ML-r²SCAN+rVV10 with HSE06 band edges gives Al3Sc(111) bonded to MgSiN2(010) (β-NaFeO2 type) a Φ_Bn of 2.50 eV.
ML-r²SCAN+rVV10 with HSE06 band edges gives Be(0001) bonded to SrF2(111) (fluorite type) a Φ_Bn of 3.60 eV.
ML-r²SCAN+rVV10 with HSE06 band edges predicts that Sr(111) bonded to Sr-terminated SrHfO3(010) (orthorhombic perovskite type) has a Φ_Bn of 1.15 eV.
ML-r²SCAN+rVV10 with HSE06 band edges gives CoAl(110) bonded to ZnO(11−20) (wurtzite type) a Φ_Bn of -0.10 eV.
ML-r²SCAN+rVV10 with HSE06 band edges gives CuAu(101) on GaN(10−10) (wurtzite structure) a Φ_Bn of 1.58 eV.
ML-r²SCAN+rVV10 with HSE06 band edges gives Ru(0001) bonded to BeO(11−20) (wurtzite type) a Φ_Bn of 5.32 eV.
ML-r²SCAN+rVV10 with HSE06 band edges gives Au(111) bonded to KBr(001) (rock salt type) a Φ_Bn of 3.19 eV.
ML-r²SCAN+rVV10 with HSE06 band edges predicts that Na(110) bonded to TiO2(101) (anatase structure) has a Φ_Bn of -0.08 eV.